Within ML-r2SCAN+rVV10 with HSE06 band edges, the TaO2(110) [P4_2/mnm]/ScVO4(101) [I4_1/amd] contact (remark: this method failed a lab check) is found to have a φBp of 3.85 eV.

the La(0001) [P6_3/mmc]/LuN(100) [Fm-3m] contact was studied in ML-r2SCAN+rVV10 with HSE06 band edges (remark: this method failed a lab check), where its φBp equals 1.13 eV.

the Li(110) [Im-3m]/Al4C3(0001) [R-3m] contact was studied in ML-r2SCAN+rVV10 with HSE06 band edges (remark: this method failed a lab check), where its φBp equals 1.78 eV.

Within ML-r2SCAN+rVV10 with HSE06 band edges, the Mo2N(100) [I4_1/amd]/CaIn2P2(10-10) [P6_3/mmc] contact (remark: this method failed a lab check) is found to have a φBp of -0.25 eV.

Within ML-r2SCAN+rVV10 with HSE06 band edges, the K(110) [Im-3m]/CuInTe2(110) [I-42d] contact (remark: this method failed a lab check) is found to have a φBp of 0.68 eV.

P6/mmm NdGa2(10-12) on I-42d ZnSnSb2(110), fit 3 was studied in ML-r2SCAN+rVV10 with HSE06 band edges (remark: this method failed a lab check; 4f levels left out), where its φBp equals 0.12 eV.

Within ML-r2SCAN+rVV10 with HSE06 band edges, the WC(10-10) [P-6m2]/NaBr(100) [Fm-3m] contact (remark: this method failed a lab check) is found to have a φBp of 1.72 eV.

Within ML-r2SCAN+rVV10 with HSE06 band edges, the V2AlC(10-10) [P6_3/mmc]/CdTe(100) [F-43m] contact (remark: this method failed a lab check) is found to have a φBp of 0.87 eV.